Surrogate-model predictions

Q: What does surrogate r²SCAN+rVV10 give for I4/mmm CsAuCl3(112) on Pnma Sr3SiO(100)?
A: The work of separation is 1.9 J/m².

Q: What does surrogate r²SCAN+rVV10 give for the Ti<sub>8</sub>C<sub>5</sub> (01-12)/Ge (100) interface (remark: this method failed a lab check: work of separation)?
A: The work of separation is 2.6 J/m².

Task: estimate the surrogate r²SCAN+rVV10 result for the SrTl (100)/Pt (110) interface.
Answer: work of separation 3.6 J/m²

Q: What does surrogate r²SCAN+rVV10 give for a TiAl (101)/Y<sub>2</sub>Si<sub>2</sub>O<sub>7</sub> (111) stack (remark: this method failed a lab check: a work of adhesion's change between two substrates)?
A: The work of separation is 1.3 J/m².

Task: estimate the surrogate r²SCAN+rVV10 result for the Fe<sub>3</sub>Al<sub>2</sub>Si<sub>4</sub> (010)/Fe (111) interface.
Answer: work of separation 4.4 J/m²

Task: estimate the surrogate r²SCAN+rVV10 result for Pm-3m LaB6(111) on R-3m B13C2(01-12).
Answer: work of separation 2.9 J/m²

Q: What does surrogate r²SCAN+rVV10 give for the Sn (110)/RbN<sub>3</sub> (112) interface (remark: this method failed a lab check: work of separation)?
A: The work of separation is 0.2 J/m².

Task: estimate the surrogate r²SCAN+rVV10 result for Fm-3m PbTe(100) on Fm-3m CdO(100).
Answer: work of separation 0.7 J/m²

Q: What does surrogate r²SCAN+rVV10 give for the Ag (111)/WB<sub>2</sub> (10-12) interface?
A: The work of separation is 2.3 J/m².

Q: What does surrogate r²SCAN+rVV10 give for the Mo<sub>3</sub>Te<sub>4</sub> (10-11)/CsH (100) interface (remark: this method failed a lab check: work of separation)?
A: The work of separation is 0.5 J/m².

Q: What does surrogate r²SCAN+rVV10 give for R-3m NaYS2(0001) on P63/mmc MoTe2(0001)?
A: The work of separation is 0.3 J/m².

Q: What does surrogate r²SCAN+rVV10 give for Pm-3m TbZn(100) on Pm-3m LaB6(111)?
A: The work of separation is 2.4 J/m².

Q: What does surrogate r²SCAN+rVV10 give for Pd(111) on BeAl2O4(101) (olivine structure) (remark: this method failed a lab check: a work of adhesion's change between two substrates)?
A: The work of separation is 1.4 J/m².

Task: estimate the surrogate r²SCAN+rVV10 result for the ZrRu (100)/Tc (10-10) interface.
Answer: work of separation 4.6 J/m²

Task: estimate the surrogate r²SCAN+rVV10 result for Fm-3m CoSi2(110) on Fm-3m BaO(100) (remark: this method failed a lab check: work of separation).
Answer: work of separation 1 J/m²

Task: estimate the surrogate r²SCAN+rVV10 result for R-3m Bi2Se3(0001) on P-3m1 ThCu2P2(10-11).
Answer: work of separation 0.7 J/m²